Machine-learning estimates, not calculations

With ML-r2SCAN+rVV10, we obtain for Pb(001)/Nb2O5(110) (B-type pentoxide structure) (remark: this method failed a lab check: a work of adhesion's change between two substrates) a work of separation of 0.54 J/m².